Approximate values from a learned model.

Calculations on the HfN(100)–1L-HfSe2 interface with ML-r²SCAN+rVV10 with HSE06 band edges (remark: this method failed a lab check) yield an E_c − E_F at the interface of 0.1 eV.
With ML-r²SCAN+rVV10 with HSE06 band edges, we obtain for monolayer ZrSe3 on NbC(100) (remark: this method failed a lab check) an E_c − E_F at the interface of 0.4 eV.